Surrogate-model predictions

Calculations on Na_Si with a neighbouring V_Si [-1] in 3C-SiC with ML-r2SCAN yield a migration barrier of 4.59 eV. With estimated HSE06, we obtain for Lu(i)(+3) in TiO2 (P42/mnm) (rutile) a migration barrier of 1.62 eV. Calculations on Te atom at an interstitial site, q = +2 in ZnO (P63mc) (wurtzite) with estimated r2SCAN yield a migration barrier of 0.76 eV. With surrogate r2SCAN, we obtain for Si_Ga + V_Ga complex with charge -2 in zinc-blende GaSb a kinetic barrier to long-range diffusion of 1.86 eV.